Calculated results with some random noise added

* HfO2 (Pca21), La migration by the vacancy mechanism, polar orthorhombic, on Hf's site, paired with a vacancy of Hf, charge -5: approximate hybrid DFT (HSE06) (remark: The r2SCAN search in 96 sites also met a path whose top is at only about 2.7 eV) ΔEm for migration in the (0 1 0) plane 3.22 eV